Estimated by a model fitted to DFT

Calculations on R-3m RbTmO2(10-14) on R-3m MgAl2Se4(0001) with ML-estimated r²SCAN+rVV10 yield a work of separation of 0.31 J/m².

Calculations on a film of LaPt2 (110) on Ti2GaN (0001) with ML-estimated r²SCAN+rVV10 yield a work of separation of 4.05 J/m².

Calculations on a film of Nb3B2 (100) on Gd3BiO3 (001) with ML-estimated r²SCAN+rVV10 (remark: this method failed a lab check: work of separation) yield a work of separation of 2.18 J/m².

With ML-estimated r²SCAN+rVV10, we obtain for a film of zirconium nitride (100) on CuPN2 (101) (remark: this method failed a lab check: work of separation) a work of separation of 2.67 J/m².

Calculations on a film of ScPt (110) on Pd4Se (100) with ML-estimated r²SCAN+rVV10 yield a work of separation of 3.61 J/m².

Calculations on zirconium (0001)/Mo-terminated dimolybdenum boride (001) with ML-estimated r²SCAN+rVV10 (remark: this method has passed no lab check, and failed one on pairs that react) yield a work of separation of 4.61 J/m².

Calculations on a film of aluminum (111) on HgIn (11-20) with ML-estimated r²SCAN+rVV10 yield a work of separation of 1.17 J/m².

Calculations on a film of beryllium oxide (11-20) on barium fluoride (110) with ML-estimated r²SCAN+rVV10 yield a work of separation of 0.63 J/m².

With ML-estimated r²SCAN+rVV10, we obtain for a film of barium magnesium fluoride (010) on zinc selenide (100) a work of separation of 0.45 J/m².

Calculations on NiAl(110) on Si3N4(0001) (β-silicon nitride structure) with ML-estimated r²SCAN+rVV10 (remark: this method failed its lab check) yield a work of separation of 2.11 J/m².

Calculations on a film of potassium trisulfide (100) on AlInAs2 (100) [zincblende (110)] with ML-estimated r²SCAN+rVV10 yield a work of separation of 0.88 J/m².

With ML-estimated r²SCAN+rVV10, we obtain for a film of lead(II) oxide (100) on Ca2Ga2O5 (010) a work of separation of 0.49 J/m².